MgInBi [F-43m, cubic] by ML-r2SCAN+rVV10 → universal anisotropy index A^U 1.5
Sr6La4Dy5Os5O30 [P2/m, monoclinic] by ML-r²SCAN → universal anisotropy index A^U 0.22
Al6ZnGaBi4W6 [I4/mmm, tetragonal] by ML-r²SCAN → universal anisotropy index A^U 3
GaSnTaO6 [P42nm] by ML-r²SCAN → universal anisotropy index A^U 1.2
CsThF6 [R-3] by ML-r2SCAN+U → universal anisotropy index A^U 5
Sc8In3NiAg3Rh [Pmmn, orthorhombic] by ML-r²SCAN → universal anisotropy index A^U 0.7
MgZn2O3 [I4/mmm, tetragonal] by ML-r²SCAN → universal anisotropy index A^U 0.22
Hf2SiAsTe2 [C222, orthorhombic] by ML-r2SCAN+rVV10 → universal anisotropy index A^U 2.3